Predictions of a model fitted to DFT

Formula  Symmetry  Method  Spin-splitting parameter α of the conduction band [eV Å]
C12H10Ag2N2  P21/c  ML-r2SCAN + SOC  0.0000